Values estimated by a neural network for possibly hypothetical materials (not calculations):

TeH₁₄C₁₀O₃ (P-1, No. 2) by ML-hybrid DFT (HSE06) => estimated direct gap E_g^dir 4.17 eV
AlH₁₀Pt₃C₆O₉ (P-1, No. 2) by ML-r2SCAN+rVV10 => Young's modulus 32.1 GPa